{"formula": "Na2SrP2S6·8H2O (22-1)", "sg": "C2/c", "case": "from the bulk band edges", "xc": "ML-r²SCAN+rVV10", "ionization potential [eV]": 5.85}
{"formula": "Ga3CuTe5 (211)", "sg": "P213", "case": "from the bulk band edges", "xc": "ML-r²SCAN+rVV10", "ionization potential [eV]": 5.20}
{"formula": "BaCuO4 (011)", "sg": "P-1", "case": "from the bulk band edges", "xc": "ML-r2SCAN", "ionization potential [eV]": 4.73}
{"formula": "Al4MgAs4S (11-20)", "sg": "R3m", "case": "from the bulk band edges", "xc": "ML-HSE06", "ionization potential [eV]": 5.78}
{"formula": "CaNi3O4 (010)", "sg": "Cmmm", "case": "from the bulk band edges", "xc": "ML-r2SCAN", "ionization potential [eV]": 4.31}
{"formula": "Cd3TeSe2", "sg": "Fdd2", "case": "(010) surface, from the bulk band edges", "xc": "ML-HSE06", "ionization potential [eV]": 6.06}
{"formula": "In3SbTe6 (10-2)", "sg": "P21/m", "case": "from the bulk band edges", "xc": "ML-HSE06", "ionization potential [eV]": 5.02}
{"formula": "Rb2SHBr (013)", "sg": "P21/m", "case": "from the bulk band edges", "xc": "ML-r²SCAN+rVV10", "ionization potential [eV]": 4.95}
{"formula": "Ca3N2 (01-12)", "sg": "R-3c", "case": "from the bulk band edges", "xc": "ML-HSE06", "ionization potential [eV]": 3.50}
{"formula": "AgSmBaSe3 (130)", "sg": "Cmcm", "case": "from the bulk band edges", "xc": "ML-HSE06", "remark": "4f levels left out", "ionization potential [eV]": 4.66}
{"formula": "Ca5As3O12Cl (11-20)", "sg": "P63", "case": "from the bulk band edges", "xc": "ML-HSE06", "ionization potential [eV]": 7.46}
{"formula": "MoB2S4 (10-10)", "sg": "P-6m2", "case": "from the bulk band edges", "xc": "ML-HSE06", "ionization potential [eV]": 5.76}